| crystal | symmetry | functional | elastic constant C66 [GPa] |
|---|---|---|---|
| Y8In4Bi3 | P4/nmm, No. 129 | ML-r2SCAN+rVV10 | 45 |
| Ti2NiRuSn2 | I-42d, No. 122 | ML-r2SCAN | 63 |
| Y2Mg8Ni2Rh3 | P4/mmm | ML-r2SCAN | 46 |
| SrLa3Sc3In4Ni5 | Cmcm, No. 63 | ML-r2SCAN | 32 |
| La2MnPt3Si4 | P-4m2, No. 115 | ML-r2SCAN | 48 |
| BSiO2 | P2/c | ML-r2SCAN+U | 31 |
| Te8H17NSe2 | P2_1, No. 4 | ML-r2SCAN+rVV10 | 7 |
| Ti5TaRh2 | P2_1, No. 4 | ML-r2SCAN | 54 |
| Y7Zn2Te2 | Imm2, No. 44 | ML-r2SCAN | 49 |
| SrMg3Mn4Sb8O32 | P-1, No. 2 | ML-r2SCAN+U | 76 |
| Sc4YAg | P4/mmm, No. 123 | ML-r2SCAN | 23 |
| Zn2MgF8 | Pmm2 | ML-r2SCAN | 23 |